Surrogate-model predictions

Task: estimate the estimated HSE06 result for the Na_i defect and the F_i defect side by side in rhombohedral LaAlO3.
Answer: binding energy (attraction positive) for F_i(-1) + Na_i(+1) → F_i–Na_i(0) 0.49 eV

Q: What does ML-predicted HSE06 give for P substituting for O next to Be on the Al sublattice in θ-Al2O3?
A: The binding energy for E_F pinned at the conduction band's bottom is -0.37 eV.

Task: estimate the estimated r2SCAN result for Cu_C with a neighbouring V_C in TaC [Fm-3m] (rock-salt).
Answer: diffusion barrier 3.89 eV

Task: estimate the surrogate HSE06 result for the Lu_Ge-V_Ge complex in alpha-quartz GeO2 [P3121] (remark: shallow levels aren't counted).
Answer: ε(-1/-2) − E_V 3.86 eV

Q: What does ML-predicted r2SCAN give for the -3 state of Lu substituting Y and migrating via a Y vacancy in rhombohedral YOF?
A: The diffusion barrier is 3.13 eV.

Q: What does ML-HSE06 give for an iron atom at an interstitial site beside a F_N substitution in cubic BN?
A: The binding energy (positive if they attract) (F_N(+1) + Fe_i(+1) → F_N–Fe_i(+2)) is 0.25 eV.

Task: estimate the ML-predicted HSE06 result for a nearest-neighbor pair of a Si interstitial and Ba substituting for Si in silicon.
Answer: charge-neutral pair binding energy 2.7 eV

Q: What does ML-predicted HSE06 give for a hafnium atom occupying a gallium site beside hafnium replacing a gallium atom in wurtzite GaN?
A: The binding energy of the +2 complex is -0.37 eV.

Task: estimate the ML-estimated HSE06 result for a Fe atom occupying a Si site beside F on the O site in α-quartz SiO2.
Answer: complex binding energy with E_F at the conduction band's bottom -0.28 eV

Q: What does ML-predicted r2SCAN give for mobile interstitial Cr in the +1 charge state in zinc-blende BAs?
A: The activation energy for migration is 2.12 eV.

Task: estimate the ML-HSE06 result for a complex of one O atom in an interstitial position and an interstitial N atom at nearest-neighbour separation in monoclinic ZrO2.
Answer: binding energy (positive if they attract) (N_i(-2) + O_i(-2) → N_i–O_i(-4)) -0.42 eV

Task: estimate the estimated HSE06 result for substitutional C on the Al sublattice paired with Ti replacing an Al atom in wurtzite AlN [P63mc] (remark: shallow levels aren't counted).
Answer: -2/-3 charge-state transition energy above the VBM 5.13 eV

Q: What does ML-estimated HSE06 give for the Ba_Mg-Ti_Mg complex in rock-salt MgO?
A: The energy released by the reaction Ba_Mg(0) + Ti_Mg(0) → Ba_Mg–Ti_Mg(0) is 0.19 eV.

Q: What does estimated HSE06 give for the first-neighbour pair formed by a vacancy on the Si sublattice and the N_Si substitutional defect in SiGe, ordered as zinc blende (the real alloy is random)?
A: The binding energy evaluated at the valence band's top is 0.35 eV.

Task: estimate the surrogate HSE06 result for a complex of the C_i defect and O substituting for P at nearest-neighbour separation in cubic GaP (remark: shallow levels aren't counted).
Answer: thermodynamic charge transition level (+1/0) from the valence band 0.9 eV

Q: What does estimated HSE06 give for Nb on the In sublattice in the first coordination shell of the C-on-O substitution in c-In2O3?
A: The binding energy (positive if they attract) (C_O(+2) + Nb_In(+2) → C_O–Nb_In(+4)) is -1.06 eV.

Q: What does surrogate HSE06 give for substitutional hafnium on the cadmium sublattice paired with an extra, interstitial beryllium atom in zinc-blende CdTe (remark: shallow levels aren't counted)?
A: The +2/+1 charge-state transition energy above the VBM is 1.47 eV.

Task: estimate the estimated HSE06 result for interstitial Co directly beside an interstitial Cu atom in Hf0.5Zr0.5O2 in hafnia's polar orthorhombic form, with Hf and Zr in alternate (001) planes (remark: shallow levels aren't counted).
Answer: ε(+6/+5) above the valence band maximum 0.54 eV

Task: estimate the ML-predicted r2SCAN result for mobile interstitial Nb [+1] in InGaZnO4 (ordered crystalline).
Answer: rate-limiting migration barrier 1.03 eV

Task: estimate the ML-estimated r2SCAN result for nickel migration by the vacancy mechanism in HfO2 [P21/c] (monoclinic, on Hf's site, paired with a vacancy of Hf, charge -2).
Answer: migration barrier 3.42 eV

Task: estimate the ML-HSE06 result for Sb substituting for La paired with Sr substituting for La in hexagonal La2O3.
Answer: binding energy (positive if they attract) (Sb_La(-2) + Sr_La(-1) → Sb_La–Sr_La(-3)) -0.08 eV

Task: estimate the ML-predicted HSE06 result for a nearest-neighbor pair of Sn in place of one Sr atom and Na in place of one Sr atom in tetragonal SrTiO3 [I4/mcm].
Answer: binding energy (positive if they attract) (Na_Sr(-1) + Sn_Sr(+2) → Na_Sr–Sn_Sr(+1)) 0.04 eV

Q: What does surrogate HSE06 give for a Ga_O substitution paired with a H interstitial in cuprite Cu2O?
A: The binding energy (attraction positive) for Ga_O(+1) + H_i(+1) → Ga_O–H_i(+2) is 1.02 eV.

Task: estimate the ML-estimated HSE06 result for the Ti interstitial, q = +2 in 3C-SiC.
Answer: hopping barrier for long-range diffusion 2.62 eV

Task: estimate the ML-predicted HSE06 result for Sc substituting for Si adjacent to a single F interstitial in sinoite (Si2N2O) (remark: shallow levels aren't counted).
Answer: position of the -1/-2 level above the VBM 2.21 eV

Task: estimate the ML-predicted HSE06 result for Ta migration by the interstitial mechanism in Sc2O3 [Ia-3] (bixbyite, charge +5).
Answer: migration barrier 2.29 eV

Task: estimate the estimated HSE06 result for the Al-on-Mo substitution directly beside an interstitial Cr atom in bulk 2H-MoS2.
Answer: binding energy of the pair in charge state -1 2.42 eV

Task: estimate the estimated HSE06 result for Ni migration by the vacancy mechanism in CaF2 [Fm-3m] (fluorite-type, on Ca's site, paired with a vacancy of Ca, charge -2).
Answer: hopping barrier for long-range diffusion 1.79 eV

Task: estimate the ML-estimated r2SCAN result for diffusing Bi interstitials with charge -1 in GaSb [F-43m] (zinc-blende).
Answer: migration energy 1.07 eV

Task: estimate the estimated r2SCAN result for interstitial Al carrying total charge +3 in zinc-blende ZnS.
Answer: migration barrier 1.62 eV

Task: estimate the ML-estimated r2SCAN result for interstitial As carrying total charge -1 in WSe2 (bulk 2H).
Answer: migration barrier 1 eV

Q: What does estimated HSE06 give for the N vacancy next to substitutional Zn on the Si site in β-Si3N4?
A: The binding energy (positive if they attract) (Zn_Si(0) + v_N(+1) → Zn_Si–v_N(+1)) is 3.51 eV.